Sc-Hf-Ru compound ScHf4Ru5 [P4/mmm] by ML-r2SCAN -> reflectance trough wavelength 436 nm
Sr-Ca-Zn-Ir compound Sr6Ca4Zn8Ir7 [P-6m2] by ML-r2SCAN -> reflectance trough wavelength 479 nm